Neural-network predictions for real and hypothetical materials:

Task: estimate the ML-DFT-r2SCAN result for Sr2Zr(OH)8 [No. 14].
Answer: hole mass 10.6 m_e

Q: What does ML-DFT-r2SCAN give for Mo5Si3 on c-BN(110)?
A: The interface energy is 4.10 J/m².

Q: What does an ML model of a dielectric-dependent hybrid + SOC give for La0.5Bi0.5ScO3/NaTa0.5Nb0.5O3 on SrTiO3(001) (remark: this method failed a lab check)?
A: The hole barrier from the first layer into the second is 1.05 eV.

Q: What does ML-r²SCAN+rVV10 with HSE06 band edges give for Vac(Te) in Bi2TeS2 [No. 160] (in the growth that favours it most) (remark: further charges may be stable)?
A: The formation energy with Fermi level in mid gap is 0.57 eV.

Task: estimate the ML-DFT-r2SCAN result for GeTe3PbAu [No. 60].
Answer: predicted band gap 0.30 eV

Task: estimate the ML-HSE06 + SOC result for the In0.125Al0.875As0.0625P0.9375/In0.125Al0.0625Ga0.8125As0.1875P0.8125 heterojunction grown on GaAs(001) (remark: this method failed a lab check).
Answer: hole barrier from the first layer into the second -0.51 eV

Task: estimate the ML-DFT-r2SCAN result for amorphous Co56Fe15P16Hf13 alloy (remark: a learned potential made the glass).
Answer: density 9.42 g/cm³

Task: estimate the ML-r²SCAN+rVV10 with HSE06 band edges result for Cmcm Sr3Sn2O7(100) on R-3m B6O(01-12).
Answer: valence offset (film less substrate) -2.61 eV

Task: estimate the ML-r²SCAN+rVV10 result for a-C34O24Si37H5 (2.864 g/cc) (remark: a learned potential made the glass).
Answer: Young's modulus 243 GPa

Q: What does ML-HSE06 + SOC give for the AlxGa1−xAs (x = 0.375)/In0.3125Ga0.6875As0.8125P0.1875 heterojunction grown on AlAs0.875Sb0.125(001) (remark: this method failed a lab check)?
A: The electron barrier from the first layer into the second is -0.47 eV.

Task: estimate the ML-RPBE result for the (112) facet of InGaSb2 (indium gallium antimonide) [No. 115].
Answer: adsorption energy of O by RPBE 0.81 eV

Task: estimate the ML model of a dielectric-dependent hybrid + SOC result for the β-(InxGa1−x)2O3 (x = 0.125)/β-AlxIn1−xGaO3 (x = 0.5) heterojunction grown on β-Al1.5In0.5O3(001) (remark: this method failed a lab check).
Answer: electron barrier from the first layer into the second 0.13 eV

Task: estimate the ML-r²SCAN+rVV10 result for Ca5In3Ge7P5 [No. 31] (remark: without LO-TO splitting).
Answer: top optical phonon 374 cm⁻¹

Task: estimate the ML-DFT-r2SCAN result for ZrOS [No. 129] (remark: without LO-TO splitting).
Answer: top optical phonon 562 cm⁻¹

Q: What does ML-DFT-r2SCAN give for Sr3Hg2Tl [Cmmm]?
A: The plasma frequency is 4.74 eV.

Task: estimate the ML-DFT-PBEsol result for NaZr2CH2 [No. 164].
Answer: resistivity at 300 K 21.9 μΩ cm